crystal, symmetry, method, E-modulus [GPa]
Si2OF5, C2/m, ML-r2SCAN meta-GGA, 41.9
Sc2Hf4S7, C2/m, ML-r2SCAN meta-GGA, 151
Sm2PdPt3Mg2, P3m1, ML-r2SCAN meta-GGA, 100
Rb3Na3Li4Te3S2, Pm, ML-r2SCAN+rVV10, 35.2